Surrogate-model predictions for possibly hypothetical materials (not first-principles results):

Within ML-HSE06+SOC, Si/Si0.0625Ge0.9375 on GaAs(110) (remark: this method failed a lab check) is found to have a conduction band lineup (Si0.0625Ge0.9375 measured from Si) of 0.44 eV.

Within ML-r2SCAN+rVV10 with HSE06 band edges, the H(i) defect in MgSe (magnesium selenide) (space group P63mc) (at the allowed chemical potentials that minimize its formation energy) (remark: further charges may be stable) is found to have a formation energy with the Fermi level at midgap of 2.06 eV.